Estimated by a model fitted to DFT

cuprite Cu2O, C_i-F_i pair / estimated HSE06 / binding energy, neutral complex from neutral partners 2.1 eV